crystal; symmetry; system; functional; result
Li2CoF6; P21/c; at 300 K; ML-r2SCAN+U; 90% thermal conductivity accumulation frequency 205 cm^-1
Ba3YbRu2O9; P63/mmc; -; ML-r²SCAN; lowest Drude plasma frequency 0.16 eV
AlInN2 (010) [wurtzite (10-10)] deposited on AlGaN2 (110) [wurtzite (10-10)], fit 2; -; -; ML-r2SCAN+rVV10; interface dipole -0.28 eV
ScHfNi2; Amm2; -; ML-r²SCAN; ω_p,max 4.58 eV
MgSi3; Pmm2; -; ML-r²SCAN; ρ 2.31 g/cc
K3Bi5(PO4)6; C2/c; -; ML-r2SCAN+rVV10; V/N 13.7 Å³ per atom
Na (110)/CeO2 (110) interface; -; -; ML-r2SCAN+rVV10; separation between the metal and substrate slabs 1.72 Å
LaSi3B2Mo27As2; Cm; -; ML-r²SCAN; R(650 nm) 60.0 %
Li7BaP2ClO9; F-43m; -; ML-r2SCAN shifted to the HSE06 gap; ideal solar cell efficiency for a 0.5 μm thick absorber with direct absorption only 0.0 %
Ga2Cu2Ba; Pmn21; -; ML-r²SCAN; ρ 6.41 g/cc
RhMoNb14; P4/mmm; -; ML-r²SCAN; small-sphere absorption in water over the 400–700 nm range 11.9 μm²/μm³
InAs/In0.375Al0.625Sb on InAs(110); -; -; ML-HSE06 + spin-orbit coupling; estimated bandgap of the first layer 0.290 eV